Q: What does ML-r2SCAN with HSE06 band edges give for Mo3P on top of Si(100) (remark: this method failed a lab check)?
A: The n-type Schottky barrier is 0.51 eV.

Task: estimate the ML-DFT-r2SCAN result for NdGa11 [I41/amd] (remark: 4f levels left out).
Answer: estimated band gap 0.00 eV

Q: What does an ML model of a learned potential give for a-Si0.9Y0.06Ta0.04OxNy (N/(N+O) = 0.06)?
A: The dens. is 2.62 g/cm^3.

Q: What does ML-DFT-r2SCAN give for a (010) slab of RbCo8H7O7F10 [P2] (from the bulk band edges)?
A: The IP is 4.76 eV.

Q: What does ML-r2SCAN+rVV10 with HSE06 band edges give for the MgMoN2(0001)/hexagonal CdS(10-10) heterojunction?
A: The hole barrier from MgMoN2 into CdS is 2.29 eV.

Task: estimate the ML-r2SCAN with HSE06 band edges result for substitutional Ga on the Ge site (Ga_Ge) in olivine-type Mg2GeSe4 (remark: further charges may be stable).
Answer: (0/−) charge transition level above the VBM 0.39 eV

Q: What does ML-r2SCAN+rVV10 give for S and K on each other's sites in KNaAgPS4 [I-4] (charge: 0)?
A: The total energy change on exchanging the positions of two nearby atoms is 3.24 eV.

Q: What does ML-DFT-r2SCAN give for HfIrTe4 [Pmn21]?
A: The G-modulus is 14.9 GPa.